Surrogate-model predictions

Formula; System; Functional; Result
alpha-Al2O3; W_Al-Be_i pair; estimated HSE06; binding energy at E_F = the valence band's top -2.1 eV
SiC; vacancy-mediated Ni_Si (V_Si partner) carrying total charge 0, 4H; estimated r2SCAN; long-range migration barrier 4.53 eV